Predictions of a model fitted to DFT for real and hypothetical materials (not calculations)

ML-r²SCAN run on Ni₂₁P₈(101) [I4₁/a, tetragonal] finished: tensile surface stress averaged over directions = 1.88 N/m
ML-r²SCAN run on Cs₄F₂O(001) [C2/m, monoclinic] finished: tensile surface stress averaged over directions = 0.19 N/m
ML-r²SCAN run on Bi2Si2O7 [P21/m], (010) surface finished: tensile surface stress averaged over directions = 0.65 N/m
ML-r²SCAN run on KNa₃O₇P₂(401) [C222₁, orthorhombic] finished: tensile surface stress averaged over directions = 0.17 N/m
ML-r²SCAN run on AlNi(100) [P4/nmm, tetragonal] finished: tensile surface stress averaged over directions = 2.17 N/m
ML-r²SCAN run on BaNd2CoSe5 [I4/mcm], (102) surface finished: tensile surface stress averaged over directions = 0.34 N/m
ML-r²SCAN run on LiZn6Co8Ir4 [I4/m], (101) surface finished: tensile surface stress averaged over directions = 1.26 N/m
ML-r²SCAN run on Cu₂PPa₆Te₃(131) [C2/m, monoclinic] finished: tensile surface stress averaged over directions = 1.12 N/m
ML-r²SCAN run on Ca₃N₆TiZr₂(512) [C2/m, monoclinic] finished: tensile surface stress averaged over directions = 1.81 N/m
ML-r²SCAN run on FeNi₂O₄(111) [Fd3̄m, cubic] finished: tensile surface stress averaged over directions = -0.67 N/m
ML-r²SCAN run on CaCd₂O₃(011̄2) [R3̄m, rhombohedral] finished: tensile surface stress averaged over directions = 1.46 N/m
ML-r²SCAN run on CRuSnY₂(102) [P4/mmm, tetragonal] finished: tensile surface stress averaged over directions = 1.54 N/m
ML-r²SCAN run on Mg₂Sr(100) [Pnna, orthorhombic] finished: tensile surface stress averaged over directions = 0.39 N/m
ML-r²SCAN run on PdSiTi(100) [Pnma, orthorhombic] finished: tensile surface stress averaged over directions = -1.22 N/m
ML-r2SCAN+rVV10 run on CdCoS2 [I-42d], (110) surface finished: tensile surface stress averaged over directions = 0.21 N/m
ML-r2SCAN+rVV10 run on Hg₂Se₄Sn(102) [I4̄2m, tetragonal] finished: tensile surface stress averaged over directions = 0.16 N/m
ML-r²SCAN run on Al₉FeMg₅MoO₉(112̄3) [P3̄1c, trigonal] finished: tensile surface stress averaged over directions = 0.93 N/m
ML-r²SCAN run on YTaO4 [Pnna], (001) surface finished: tensile surface stress averaged over directions = 1.46 N/m
ML-r²SCAN run on ZnSnP2 [I-42d], (001) surface finished: tensile surface stress averaged over directions = 0.99 N/m
ML-r2SCAN+rVV10 run on AgH₄O₄Rb(201) [C2/m, monoclinic] finished: tensile surface stress averaged over directions = 0.21 N/m
ML-r²SCAN run on O₄Sn₂Zr(110) [P4₂/mbc, tetragonal] finished: tensile surface stress averaged over directions = -0.08 N/m
ML-r²SCAN run on Mn₃PdPt₂Y₃(101̄0) [P6̄2m, hexagonal] finished: tensile surface stress averaged over directions = 0.74 N/m
ML-r²SCAN run on BeLi₂S₄Si(110) [Pmn2₁, orthorhombic] finished: tensile surface stress averaged over directions = 0.08 N/m
ML-r²SCAN run on Ca₃InIr(111) [Fmmm, orthorhombic] finished: tensile surface stress averaged over directions = 0.79 N/m